Estimated by a model fitted to DFT

At the ML-predicted HSE06 level, La at a site normally held by Ga as a nearest neighbour of the Cl_O substitutional defect in β-Ga2O3 (remark: shallow levels aren't counted) shows a charge transition level (+2/+1) below the conduction band minimum of 3.84 eV.

According to ML-estimated HSE06, the nearest-neighbour pair of a single In atom replacing Hf and one O atom in an interstitial position in Hf0.5Zr0.5O2 in hafnia's polar orthorhombic form, with Hf and Zr in alternate (001) planes has a complex binding energy for total charge -5 of -0.02 eV.